crystal	symmetry	method	birefringence at 589 nm
triclinic CaI₂H₄F₁₆	P1̄, triclinic	ML-r²SCAN+rVV10 shifted to the HSE06 gap	0.066
orthorhombic barium nickel fluoride	Cmc2₁, orthorhombic	ML-r²SCAN+U shifted to the HSE06 gap	0.0188
tetragonal CaGe₂As₂	P4₂mc, tetragonal	ML-r²SCAN shifted to the HSE06 gap	0.59
orthorhombic Ta₂Rb₂O₃F₆	Pnma, orthorhombic	ML-r²SCAN shifted to the HSE06 gap	0.129
orthorhombic Ba₄SbPO	Cmcm, orthorhombic	ML-r²SCAN+rVV10 shifted to the HSE06 gap	0.199
monoclinic TlAcSe₁₈O₅₀	P2₁/c, monoclinic	ML-r²SCAN+U shifted to the HSE06 gap	0.049
MnMg2Ti2O7	C2/c	ML-r²SCAN shifted to the HSE06 gap	0.112
orthorhombic Cs₂BiI₅O₁₅	Aem2, orthorhombic	ML-r²SCAN shifted to the HSE06 gap	0.051
monoclinic KHfO₅As	C2/c, monoclinic	ML-r²SCAN shifted to the HSE06 gap	0.112
orthorhombic Rh₂AuCs₂S₄	Fmmm, orthorhombic	ML-r²SCAN+rVV10 shifted to the HSE06 gap	0.82
monoclinic Sc₃AsF₆	P2/m, monoclinic	ML-r²SCAN+rVV10 shifted to the HSE06 gap	0.62
RbNa3La4S8	Pnma	ML-r²SCAN+rVV10 shifted to the HSE06 gap	0.065
SbCl3	Pnma	ML-r²SCAN+rVV10 shifted to the HSE06 gap	0.166
monoclinic H₂₆C₂₃N₂O₈	Cc, monoclinic	ML-r²SCAN+rVV10 shifted to the HSE06 gap	0.31
monoclinic Sr₂BaB₆Se₁₂	P2₁/c, monoclinic	ML-r²SCAN shifted to the HSE06 gap	0.152
rhombohedral W₃CeK₂O₁₂	R3̄m, rhombohedral	ML-r²SCAN shifted to the HSE06 gap	0.083
orthorhombic SnCa₂Se₃	Immm, orthorhombic	ML-r²SCAN+rVV10 shifted to the HSE06 gap	1.44
monoclinic ScCoRbCl₆	C2, monoclinic	ML-r²SCAN+U+rVV10 shifted to the HSE06 gap	0.026
rhombohedral Cu₂TeBr₆	R3̄, rhombohedral	ML-r²SCAN+rVV10 shifted to the HSE06 gap	0.54
rhombohedral MgCa₂Cs₆Br₉N	R3̄m, rhombohedral	ML-r²SCAN shifted to the HSE06 gap	0.0109
Ge13H12FGdO4	P-1	ML-r²SCAN+rVV10 shifted to the HSE06 gap	0.30
orthorhombic EuCs₂Cl₃F	Immm, orthorhombic	ML-r²SCAN+rVV10 shifted to the HSE06 gap	0.037
monoclinic BeTbB₅O₁₀	P2₁/c, monoclinic	ML-r²SCAN shifted to the HSE06 gap	0.029
tetragonal Ca₄Sc₅Si₄Bi₅O₂₉	I4̄, tetragonal	ML-r²SCAN+U shifted to the HSE06 gap	0.159
hexagonal Tl₃OAt	P6₃/mmc, hexagonal	ML-r²SCAN+rVV10 shifted to the HSE06 gap	0.54
monoclinic Ta₃LaO₉	P2₁/m, monoclinic	ML-r²SCAN shifted to the HSE06 gap	0.084
Cs4TiF10	C2	ML-r²SCAN shifted to the HSE06 gap	0.090
orthorhombic In₃NF₆	Pbcm, orthorhombic	ML-r²SCAN shifted to the HSE06 gap	0.059
orthorhombic AlK₃Sb₂	Cmc2₁, orthorhombic	ML-r²SCAN shifted to the HSE06 gap + spin-orbit coupling	0.46
HfTiMoO7	Cmcm	ML-r²SCAN shifted to the HSE06 gap	0.115
rhombohedral Nb₃Ba₂TeO₁₂	R3̄m, rhombohedral	ML-r²SCAN+U shifted to the HSE06 gap	0.28
orthorhombic WCrTa₃Sr₂O₁₄	Ibam, orthorhombic	ML-r²SCAN+U shifted to the HSE06 gap	0.081